Output of a DFT surrogate:

Mo19Ge65H16 glass (at.%, 2.447 g/cm3)
functional: ML-r²SCAN+rVV10
remark: a learned potential made the glass
formation energy: 0.22 eV/atom

ZrO2–HfO2–GeO2 glass (53 mol% ZrO2, 35 mol% HfO2, 12 mol% GeO2)
functional: ML-r²SCAN+rVV10
remark: a learned potential made the glass
formation energy: -3.46 eV/atom

amorphous Zr96Ba4 oxynitride with 77% N
functional: ML-r²SCAN+rVV10
remark: a learned potential made the glass
formation energy: -2.15 eV/atom

Mg32Te51Se17 glass (at.%)
functional: ML-r²SCAN+rVV10
remark: a learned potential made the glass
formation energy: -0.58 eV/atom

B2O3–SiO2 glass (73.9 mol% B2O3, 26.1 mol% SiO2)
functional: ML-r²SCAN+rVV10
remark: a learned potential made the glass
formation energy: -2.61 eV/atom

amorphous As25Ge20Te55
functional: ML-r²SCAN+rVV10
remark: a learned potential made the glass
formation energy: 0.09 eV/atom

Si0.84Sr0.16O0.79N0.7 glass
functional: ML-r²SCAN+rVV10
remark: a learned potential made the glass
formation energy: -2.08 eV/atom

In40Ge5Te55 glass (at.%)
functional: ML-r²SCAN+rVV10
remark: a learned potential made the glass
formation energy: -0.27 eV/atom